Source of all values: a machine-learned model estimating the named method's output, not calculations or measurements. Some random noise has been added.

Applied to an interstitial B atom next to an interstitial Ru atom in SiGe, ML-estimated HSE06 gives the neutral-state binding energy as about 1.91 eV.
ML-estimated HSE06 | the 1NN complex of substitutional As on the Si site with Ca occupying one Si site in Si (Fd-3m) | association energy (energy released on pairing, with all species neutral) | 1.88 eV
System: a defect pair in Ge (Fd-3m) with the P-on-Ge substitution next to an extra Zn atom between lattice sites; functional: ML-estimated HSE06; association energy (energy released on pairing, with all species neutral): 0.5 eV.
The ML-estimated HSE06 prediction for the total complex binding energy (summed formation energies of the neutral constituents minus that of the neutral cluster) of the Sb2S2V complex in silicon is 8.7 eV.
ML-estimated HSE06 | the In3V cluster in Ge (Fd-3m) | total binding energy (energy released on assembling the neutral cluster from isolated neutral defects) | about 3.0 eV
Checked the ML-estimated HSE06 incremental binding energy (separate cluster and interstitial minus the combined complex, all neutral) for a single Au interstitial bound to a vacancy decorated with two Bi on adjacent substitutional sites in germanium and got 3.0 eV.
At the ML-estimated HSE06 level, the pair binding energy (neutral charge states, negative if unbound) for the first-neighbour pair formed by an extra Cu atom between lattice sites and the Ga_Si substitutional defect in SiGe, ordered as zinc blende (the real alloy is random) is 1.2 eV.
ML-estimated HSE06 predicts the binding energy (neutral pair relative to its separate neutral parts, positive if bound) for substitutional Be on the Si site paired with the Ru_Si substitutional defect at nearest-neighbour distance in Si to be 1.1 eV.
In the case of an interstitial O atom bound to a dopant-vacancy complex of composition As3V in silicon, the sequential binding energy (energy with which the preformed neutral cluster holds one further neutral interstitial) from ML-estimated HSE06 is 0.93 eV.
Next is the As_Si substitutional defect and Zr at an interstitial site on neighbouring sites in silicon (remark: all defects neutral), where ML-estimated HSE06 puts the pair binding energy at 0.2 eV.
This section concerns silicon with B substituting for Si sitting right next to interstitial Ti, whose neutral-pair binding energy in ML-estimated HSE06 is 1.8 eV.
For the total cluster binding energy of a vacant site bordered by one Sn and three Bi in substitutional positions in germanium (remark: all defects neutral), ML-estimated HSE06 yields 5.1 eV.
Our ML-estimated HSE06 estimate of the neutral complex binding energy for Cr at an interstitial site and N at a site normally held by Si in adjacent positions in the SiGe, ordered as zinc blende (the real alloy is random) lattice is 2.5 eV.
